# ML estimates for known or invented materials (not first-principles results)

Compound  Theory  ρ_mass [g/cm^3]
Al16.6Ti13.4Ge6.1O63.9 glass  an ML model of a learned potential  3.62